# Estimates from a network trained on simulations for real and hypothetical materials

We ran ML-DFT (r2SCAN) on Er(SH)<sub>3</sub> (space group P6<sub>3</sub>/m) (remark: 4f levels left out) and found that its bandgap pressure coefficient α<sub>P</sub> is -37 meV/GPa.
We ran ML-DFT (r2SCAN) on NaGdSi<sub>2</sub>N<sub>4</sub> (space group I-4) and found that its bandgap pressure coefficient α<sub>P</sub> is 18 meV/GPa.
When Ba<sub>3</sub>ScB<sub>9</sub>O<sub>18</sub> (space group P6<sub>3</sub>/m) is calculated with ML-DFT (r2SCAN), the bandgap pressure coefficient α<sub>P</sub> is 32 meV/GPa.
When AgFe(SiO<sub>3</sub>)<sub>2</sub> (space group R-3) is calculated with ML-r²SCAN+U, the bandgap pressure coefficient α<sub>P</sub> is -14 meV/GPa.
When Mg(TaF<sub>6</sub>)<sub>2</sub> (space group P-4m2) is calculated with ML-r²SCAN+rVV10, the bandgap pressure coefficient α<sub>P</sub> is -27 meV/GPa.
We ran ML-r²SCAN+rVV10 on Cs<sub>4</sub>BaSb<sub>2</sub>Cl<sub>12</sub> (space group R-3m) and found that its bandgap pressure coefficient α<sub>P</sub> is -91 meV/GPa.
We ran ML-r²SCAN+U on KV2Cr2O10H3 (space group C2/m) and found that its bandgap pressure coefficient α<sub>P</sub> is -5 meV/GPa.
When ordered Sr<sub>0.8</sub>Ca<sub>0.2</sub>O (space group P6<sub>3</sub>/mmc) is calculated with ML-DFT (r2SCAN), the bandgap pressure coefficient α<sub>P</sub> is 2 meV/GPa.
When NaCuCl3 (space group C2/c) is calculated with ML-r²SCAN+rVV10, the bandgap pressure coefficient α<sub>P</sub> is -65 meV/GPa.
We ran ML-DFT (r2SCAN) on RuNb<sub>2</sub>O<sub>7</sub>F (space group Cm) and found that its bandgap pressure coefficient α<sub>P</sub> is -6 meV/GPa.
When Na<sub>8</sub>SnSb<sub>4</sub> (space group Fd-3m) is calculated with ML-r²SCAN+rVV10, the bandgap pressure coefficient α<sub>P</sub> is 2 meV/GPa.
When double perovskite Sr<sub>2</sub>ErTaO<sub>6</sub> is calculated with ML-DFT (r2SCAN) (remark: 4f levels left out), the bandgap pressure coefficient α<sub>P</sub> is 15 meV/GPa.
When Rb<sub>2</sub>AsF<sub>6</sub> (space group Fm-3m) is calculated with ML-r²SCAN+rVV10, the bandgap pressure coefficient α<sub>P</sub> is -26 meV/GPa.
When BiLa<sub>3</sub>Se<sub>6</sub> (space group P-1) is calculated with ML-r²SCAN+rVV10, the bandgap pressure coefficient α<sub>P</sub> is -35 meV/GPa.
We ran ML-DFT (r2SCAN) on KNaZrF<sub>6</sub> (space group P-31c) and found that its bandgap pressure coefficient α<sub>P</sub> is 34 meV/GPa.
When C<sub>14</sub>H<sub>10</sub>Ag<sub>2</sub>F<sub>2</sub>O<sub>9</sub> (space group C2/c) is calculated with ML-r²SCAN+rVV10, the bandgap pressure coefficient α<sub>P</sub> is -65 meV/GPa.
When AgCdAlS3 (space group Cm) is calculated with ML-r²SCAN+rVV10, the bandgap pressure coefficient α<sub>P</sub> is 43 meV/GPa.
When Ba2Tl4AgBiS11 (space group R3m) is calculated with ML-DFT (r2SCAN), the bandgap pressure coefficient α<sub>P</sub> is 0 meV/GPa.
When Pb<sub>3</sub>P<sub>2</sub>O<sub>8</sub> (space group C2) is calculated with ML-DFT (r2SCAN), the bandgap pressure coefficient α<sub>P</sub> is 25 meV/GPa.
When BaCu2P2O8 (space group I-42d) is calculated with ML-DFT (r2SCAN), the bandgap pressure coefficient α<sub>P</sub> is -1 meV/GPa.
We ran ML-DFT (r2SCAN) on Cs2BeAl4Cu6Te11 (space group Pna21) and found that its bandgap pressure coefficient α<sub>P</sub> is 1 meV/GPa.
We ran ML-r²SCAN+rVV10 on H<sub>18</sub>C<sub>14</sub>BrO<sub>6</sub>F<sub>3</sub> (space group Amm2) and found that its bandgap pressure coefficient α<sub>P</sub> is -100 meV/GPa.
When Sr<sub>3</sub>La<sub>12</sub>Pt<sub>3</sub>Se<sub>3</sub>O<sub>38</sub> (space group P-1) is calculated with ML-DFT (r2SCAN), the bandgap pressure coefficient α<sub>P</sub> is 6 meV/GPa.
We ran ML-DFT (r2SCAN) on AuInGeSe<sub>3</sub> (space group Cmcm) and found that its bandgap pressure coefficient α<sub>P</sub> is -111 meV/GPa.